Properties predicted by machine learning (not first-principles results).

[ML-r2SCAN+rVV10] In27SGe8Te36 (space group Pmm2): bulk modulus = 26 GPa
[ML-r2SCAN+rVV10] Ca1 Eu3 O4 (space group R32): bulk modulus = 108 GPa
[ML-DFT-r2SCAN] As3 In5 S3 (space group Cm): bulk modulus = 39 GPa
[ML-DFT-r2SCAN] Al2 Ga5 Zn4 (space group C2/m): bulk modulus = 68 GPa
[ML-r2SCAN+rVV10] Bi3 In3 Sr2 (space group Pmmm): bulk modulus = 41 GPa
[ML-DFT-r2SCAN] Al4 Zn1 Zr2 (space group I4/mmm): bulk modulus = 109 GPa
[ML-DFT-r2SCAN] P8 Pt1 Tc3 (space group I422): bulk modulus = 189 GPa
[ML-r2SCAN+rVV10] Bi1 Br6 Cs3 (space group Pnma): bulk modulus = 14 GPa
[ML-DFT-r2SCAN] NiPd4Ag (space group P4/mmm): bulk modulus = 167 GPa
[ML-r2SCAN+U] Ca1 Mn1 O2 (space group R-3m): bulk modulus = 135 GPa
[ML-DFT-r2SCAN] CaGdTh(PO4)3 (space group P1): bulk modulus = 102 GPa
[ML-DFT-r2SCAN] Ga2 O14 P4 Sr1 (space group P-1): bulk modulus = 80 GPa
[ML-r2SCAN+rVV10] S1 Se1 Th1 (space group Pnma): bulk modulus = 97 GPa
[ML-r2SCAN+rVV10] As9 P2 Rb3 (space group P-1): bulk modulus = 14 GPa
[ML-DFT-r2SCAN] CuAu4Zn5 (space group P4/mmm): bulk modulus = 134 GPa
[ML-r2SCAN+rVV10] Mg5Al6Au10 (space group P-1): bulk modulus = 104 GPa